According to ML-r2SCAN+rVV10, Bi2MnF12 [R-3] has an energy of formation of -2.37 eV/atom.

At the ML-r2SCAN+rVV10 level, the (11-20) face of BaIn2Se4 [R-3m] shows an ionization energy of 5.08 eV.